ML estimates for known or invented materials (not calculations)

* 4H-SiC channel with an amorphous B₀.₈Mg₀.₂O₁.₄ dielectric: ML-r2SCAN with hybrid band edges (remark: a learned potential made the glass; this method failed a lab check) conduction-band edge of B₀.₈Mg₀.₂O₁.₄ above that of 4H-SiC 2.80 eV
* MoTe₂ monolayer channel with an amorphous TiN₀.₁₉O₁.₇₁ dielectric: ML-r2SCAN with hybrid band edges (remark: a learned potential made the glass; this method failed a lab check) conduction-band edge of Ti₁O₁.₇₁N₀.₁₉ above that of MoTe₂ -0.18 eV
* GaN channel with an amorphous Nb₀.₅Si₀.₅O₁.₃₇N₀.₅₉ dielectric: ML-r2SCAN with hybrid band edges (remark: a learned potential made the glass; this method failed a lab check) conduction-band edge of Nb₀.₅Si₀.₅O₁.₃₇N₀.₅₉ above that of GaN 0.91 eV
* amorphous Zr0.9As0.1O2.05 on Ge: ML-r2SCAN with hybrid band edges (remark: a learned potential made the glass; this method failed a lab check) conduction-band edge of Zr₀.₉As₀.₁O₂.₀₅ above that of Ge 2.11 eV